Estimates, from a fitted model

For each compound: ML-estimated microhardness [gigapascals]; ML-estimated formation enthalpy [eV/at.]; ML-estimated thermal conductivity [W/(m K)]; ML-estimated volume per atom [Å³]; ML-estimated coefficient of linear thermal expansion [10⁻⁶ K⁻¹]
Mn2.15Ir4.96Ni0.04B2 = 6.7 -0.35 10.9 12.3 9.4
Hf2Pt = 6.4 -0.89 12.5 19.5 8.8
TaBRh3 = 7.8 -0.57 3.65 12.9 7.9
Hf3K6O19P2V2 = 5.1 -2.90 2.28 15.1 12.6
Na2Mg3Fe2As4 = 3.33 -0.56 3.13 21 19.6
HfVTaTiZrSi5 = 10.5 -0.74 11.4 15.7 8.7
Hf0.22Ta0.78B = 25.7 -0.87 55 11.5 5.8
Sr2YVO6 = 7.1 -3.27 2.94 14.2 8.1
Dy2Zr2O7 (Fd-3m) = 12.5 -3.84 1.92 13.1 8.7
Co3Ni8Ge2 = 3.96 -0.18 26.7 11.3 13.4
Cr3W2 = 6.8 0.05 75 13.4 5.5
MgB12 (Fm-3m) = 38.2 -0.14 38.3 7.6 6.1
Ta2.45Ti2.55AlC4 = 7.7 -0.81 22.8 12.0 8.1
Y5Ni4Sb14 = 3.64 -0.68 13.2 23 13.6
Gd0.11Ce0.89Ni3 (P63/mmc) = 5.1 -0.37 2.64 14.7 11.2
SrSi2Ru2 = 7.4 -0.70 23.8 18.1 11.0
Lu4ZnI = 2.78 -0.57 3.55 27 14.2
GdSn1.22Ge0.78 = 2.36 -0.70 14.4 24 14.6
V2GeO7 = 6.5 -2.18 4.24 13.3 7.4
Si0.2Ge0.8S2 = 2.89 -0.54 2.88 24 9.9
CaAs2Se2 = 1.80 -0.92 1.50 25 16.6
Ti0.99Re0.01 = 1.69 -0.03 21.1 17.6 8.2
Zn0.3Mg0.7CO3 = 4.90 -2.12 3.68 9.5 12.6
Mo0.57Ru0.43 = 6.1 0.00 20.6 14.7 7.4
SrSmAgO3 = 5.0 -2.62 1.88 16.8 9.4
Zr5RhI4 = 3.10 -0.91 1.56 27 14.4
MoNiN2 (P-6m2) = 12.5 -0.29 27.5 9.4 8.1
Al3FePd3 = 5.8 -0.68 23.6 14.3 13.7
Hf2SiC = 6.8 -0.91 30.0 15.1 7.8
AsPtSe = 6.6 -0.44 10.6 18.7 10.6
Sr2AlS5 = 3.11 -1.72 1.43 24 15.4
SbAu2.75Co0.25 = 2.04 -0.01 16.2 18.7 17.2